Estimated by a model fitted to DFT

| compound | symmetry | system | functional | result |
|---|---|---|---|---|
| indium gallium zinc oxide | P2/m, #10 | S-Ga pair (SO–GaZn), ordered mixed crystal | ML-estimated HSE06 hybrid DFT | binding energy (positive if they attract) (Fermi level at mid-gap) 0.01 eV |
| monoclinic HfO2 | P21/c | Li on Hf's site next to Lu on Hf's site | estimated HSE06 hybrid DFT | binding energy (positive if they attract) (Li_Hf(+1) + Lu_Hf(0) → Li_Hf–Lu_Hf(+1)) 0.88 eV |
| B4 zinc(II) oxide | - | Hf-Al pair (HfZn–AlZn) | ML-estimated HSE06 hybrid DFT | binding energy (positive if they attract) (between neutral defects) -0.87 eV |
| monoclinic ZrO2 | P21/c | vacancy of O next to a vacancy of O | surrogate HSE06 hybrid DFT | binding energy (positive if they attract) (v_O(0) + v_O(0) → v_O–v_O(0)) 0.12 eV |
| zinc-blende Si$_{0.5}$Ge$_{0.5}$ | F$\bar{4}$3m, #216 | Li-N pair (Li$_{i}$–N$_{Ge}$), ordered mixed crystal | ML-predicted HSE06 hybrid DFT | binding energy (positive if they attract) (Fermi level at the conduction band's bottom) 1.01 eV |
| tetragonal strontium titanium oxide | - | Sn-Be pair (SnTi–BeSr) | surrogate HSE06 hybrid DFT | binding energy (positive if they attract) (between neutral defects) 0.02 eV |
| beta-Ga2O3 | C2/m | K on Ga's site next to interstitial Cr | ML-HSE06 hybrid DFT | binding energy (positive if they attract) (K_Ga(0) + Cr_i(+3) → K_Ga–Cr_i(+3)) 1.08 eV |
| sinoite (disilicon dinitride oxide) | - | Ni-Na pair (Ni$_{i}$–Na$_{Si}$) | ML-predicted HSE06 hybrid DFT | binding energy (positive if they attract) (Na_Si(0) + Ni_i(+1) → Na_Si–Ni_i(+1)) 2.1 eV |